Machine-learning estimates, not calculations

When rhombohedral Bi<sub>3</sub>Se<sub>4</sub> (0001) on hexagonal CaAgAs (10-10) is calculated with estimated r2SCAN+rVV10 (remark: this method failed a lab check: work of separation), the W<sub>sep</sub> is 0.95 J/m².
We ran estimated r2SCAN+rVV10 on Pbcn V2C(110) on Pm-3m TbHg(100) and found that its W<sub>sep</sub> is 3.6 J/m².